# Neural-network predictions for possibly hypothetical materials

We ran ML-r2SCAN meta-GGA on Ca4OS3 [P4/mmm] and found that its universal anisotropy index is 0.252.
When Sc2GaAlTe6 [P21/m] (at 300 K) is calculated with ML-r2SCAN meta-GGA, the heat capacity weighted anharmonic linewidth percent of frequency is 1.43.
We ran ML-r2SCAN meta-GGA on CoMgCa2Ba [P4/mmm] and found that its rms Fermi velocity is 3.69 ×10⁵ m/s.
When AuAgRu4 [P3m1] is calculated with ML-r2SCAN meta-GGA, the cohesive energy is 5.06 eV/atom.